Throughout this document, values are a machine-learned model's estimates of what the named functional would produce, not calculations or measurements. Some random noise has been added.

What does ML-predicted HSE06 give for the interstitial trapping energy of interstitial C bound to a vacancy whose nearest neighbours include one N in germanium (remark: all defects neutral)? 3.6 eV.
The neutral-pair binding energy (positive when the pair is more stable than its separate neutral parts) for one O atom in place of a host Ge atom directly beside an empty Si lattice site in SiGe, according to ML-predicted HSE06, is 1.90 eV.
If ML-predicted HSE06 is used for an extra Sc atom between lattice sites attached to a cluster of one Sb substituted next to a vacancy in silicon (remark: all defects neutral), the resulting interstitial-to-cluster binding energy is 3.43 eV.
With ML-predicted HSE06, the neutral-state binding energy for a pair of adjacent defects in Ge comprising the Zr interstitial and the Ti_i defect is about 1.59 eV.
Using ML-predicted HSE06, we find that the association energy (energy released on pairing, with all species neutral) for substitutional In on the Ge site and the Hf interstitial side by side in germanium is 1.34 eV.
Next is interstitial Mn added to the vacancy-centred GeV cluster in Si, where ML-predicted HSE06 puts the interstitial binding energy (relative to the existing neutral cluster and a distant neutral interstitial, positive if bound) at 3.6 eV.
Turning to a vacancy whose nearest neighbours include one In and three As in silicon (remark: all defects neutral), the ML-predicted HSE06 total binding energy amounts to 6.7 eV.
The ML-predicted HSE06 number for the complex binding energy (sum of the two neutral formation energies minus that of the neutral pair) of C substituting for Ge and a single vanadium atom replacing Ge side by side in SiGe, ordered as zinc blende (the real alloy is random) is 0.5 eV.
Result for one Au atom in an interstitial position as a nearest neighbour of a single N atom replacing Ge in Ge (remark: all defects neutral), ML-predicted HSE06 level, pair binding energy: about 1.7 eV.
The trap binding energy (last interstitial only, all species neutral, positive if trapped) that ML-predicted HSE06 assigns to a single Cu interstitial held at the dopant-decorated vacancy Be2V in Ge is 2.5 eV.
The interstitial binding energy (relative to the existing neutral cluster and a distant neutral interstitial, positive if bound) for the defect in silicon made by adding one H atom in an interstitial position to the vacancy-centred C4V cluster, according to ML-predicted HSE06, is 3.6 eV.
